Machine-learning estimates, not calculations

Task: estimate the surrogate r2SCAN+rVV10 result for Fm-3m Co2FeAl(100) on P63/mcm Hf5Si3(10-10).
Answer: ideal work of separation (W_sep) 4.41 J/m2

Task: estimate the surrogate r2SCAN+rVV10 result for body-centered tetragonal indium (001)/cubic LaPt2 (100).
Answer: ideal work of separation (W_sep) 2.29 J/m2